ML estimates (not calculations):

[ML-DD-RSH-CAM] Ca8Gd15AgO32 (space group C2/m), O vacancy (remark: further charges may be stable): (0/+1) charge transition level below the CBM = 1.02 eV
[ML-HSE06] La2AlN3 (space group C2/c), Zr_La (remark: further charges may be stable): (0/+1) charge transition level below the CBM = 0.04 eV
[ML-r²SCAN+rVV10 with HSE06 band edges] Ba5Si2P6 (space group Pbam), As on Si's site (remark: further charges may be stable): (0/+1) charge transition level below the CBM = 0.22 eV
[ML-HSE06] KLiPbO2 (space group C2/m), Va_Li (remark: further charges may be stable): (0/+1) charge transition level below the CBM = 3.01 eV
[ML-r²SCAN+rVV10 with HSE06 band edges] Cd3BaTe4 (space group P-43m), Y on Ba's site (remark: further charges may be stable): (0/+1) charge transition level below the CBM = 0.02 eV
[ML-HSE06] K2AgSb (space group Cmcm), Te_Sb (remark: further charges may be stable): (0/+1) charge transition level below the CBM = 0.04 eV
[ML-HSE06] PZT 25/75 (Pb4ZrTi3O12) (space group I4mm), Cl_O (remark: further charges may be stable): (0/+1) charge transition level below the CBM = 0.41 eV
[ML-HSE06] YAuSnS3 (space group Cmcm), Sb on Sn's site (remark: further charges may be stable): (0/+1) charge transition level below the CBM = 0.29 eV